Estimates for ideal, clean interfaces

Formula & Functional & Remark & Ideal work of separation [J m⁻²] \\
\hline
Pb (111) grown on Fe₄N (111) & estimated r2SCAN+rVV10 & - & 2.3 \\
V₂AlC (0001) grown on VB₂ (10-11) & estimated r2SCAN+rVV10 & - & 5.25 \\
CuPd (110) on a VSi-terminated V₃Si (001) substrate & estimated r2SCAN+rVV10 & this method has passed no lab check, and failed one on pairs that react & 4.25 \\
CuTe (001) grown on MgSe (100) & estimated r2SCAN+rVV10 & this method failed a lab check: work of separation & 0.28 \\